Machine-learning estimates, not calculations

The V_Si-Cr_i pair in 4H-SiC was studied in surrogate HSE06 (remark: shallow levels aren't counted), where its transition level below conduction band (+1/0) equals 2.23 eV.